Machine-learning estimates, not calculations

Formula & Symmetry & Case & Method & Remark & Result \\
\hline
bixbyite yttria & - & Hf–Li defect pair ($\mathrm{Hf_{Y}}$–$\mathrm{Li_{i}}$) & ML-predicted HSE06 & shallow levels aren't counted & E(2+/+) - E$_{VBM}$ 4.88 eV \\
tetragonal STO & I4/mcm, no. 140 & Se–Y defect pair (SeO–YSr) & ML-HSE06 & shallow levels aren't counted & E(5+/3+) - E$_{VBM}$ 0.85 eV \\
BN & F-43m & Nb on B's site next to Si on N's site & ML-estimated HSE06 & shallow levels aren't counted & E(+/0) - E$_{VBM}$ 3.87 eV \\
diamond cubic Si & Fd-3m & As on Si's site next to interstitial Mn & ML-HSE06 & shallow levels aren't counted & E(2+/+) - E$_{VBM}$ 0.58 eV \\
monoclinic hafnia & P2$_{1}$/c, no. 14 & Re–F defect pair ($\mathrm{Re_{Hf}}$–$\mathrm{F_{i}}$) & ML-HSE06 & shallow levels aren't counted & E(2+/+) - E$_{VBM}$ 2.08 eV \\
alpha-quartz germania & P3$_{1}$21, no. 152 & Ca–Sb defect pair (CaGe–SbGe) & ML-HSE06 & shallow levels aren't counted & E(2+/+) - E$_{VBM}$ 0.46 eV \\
zinc-blende indium(III) phosphide & - & vacancy–Fe defect pair ($\mathrm{Va_{P}}$–$\mathrm{Fe_{i}}$) & surrogate HSE06 & shallow levels aren't counted & E(+/0) - E$_{VBM}$ 0.93 eV \\
HfZrO4 & Pc & K on Hf's site next to Se on O's site, an ordered alloy & ML-predicted HSE06 & shallow levels aren't counted & E(+/-) - E$_{VBM}$ 2.11 eV \\
cubic zinc sulphide & - & Li–vacancy defect pair (LiZn–VZn) & ML-estimated HSE06 & shallow levels aren't counted & E(-/2-) - E$_{VBM}$ 1.44 eV \\
hexagonal gallium(III) nitride & - & B–Ta defect pair (BGa–TaGa) & ML-HSE06 & shallow levels aren't counted & E(2+/+) - E$_{VBM}$ 2.51 eV \\
monoclinic zirconium dioxide & - & Mg–vacancy defect pair (MgZr–VZr) & surrogate HSE06 & shallow levels aren't counted & E(2-/4-) - E$_{VBM}$ 2.23 eV \\
A-type lanthana & - & Sb–vacancy defect pair (SbLa–VO) & ML-HSE06 & shallow levels aren't counted & E(0/-) - E$_{VBM}$ 4.02 eV \\